1. BaLaMg8Al2Sn2 [Pma2], (001) face: ML-r2SCAN work function 2.54 eV
2. Sr0.5Pb0.5TiO3/KTa0.75Nb0.25O3 heterostructure grown on PbHf0.75Ti0.25O3(001): an ML model of a dielectric-dependent hybrid + spin-orbit coupling (remark: this method failed a lab check) conduction band lineup (KTa0.75Nb0.25O3 measured from Sr0.5Pb0.5TiO3) -0.14 eV
3. a-Ti0.7Si0.3O1.15 on a ML WSe2 substrate: ML-r²SCAN with hybrid band edges (remark: a learned potential made the glass; this method failed a lab check) conduction band discontinuity (Ti0.7Si0.3O1.15 minus WSe2) 0.68 eV
4. BeLa on amorphous HfSiO4: ML-r2SCAN (remark: a learned potential made the glass) rigid work of separation 2.51 J/m²
5. RbInAl2Br8 [R-3], (01-12) face: ML-r²SCAN+rVV10 VBM depth below vacuum 6.80 eV
6. AcMg5ZnCl15 [C2/m]: ML-r²SCAN+rVV10 predicted band gap 5.23 eV
7. a-Te-As-Ga-Ge (32 at.% As, 13 at.% Ga and 8 at.% Ge, balance Te): ML-r²SCAN+D3 (remark: a learned potential made the glass) formation energy per atom -0.01 eV per atom
8. RaSeF [Cmce], temperature: 300: ML-r2SCAN mean κ_lat at 300 K with no phonon–isotope scattering (r2SCAN phonon BTE) 1.63 W m⁻¹ K⁻¹